{"formula": "V₃NiAl", "sg": "P2₁/m", "case": "interstitial aluminum diffusion, path: the easiest", "xc": "ML-r²SCAN on a learned potential's paths", "migration energy ΔE_m [eV]": 0.5}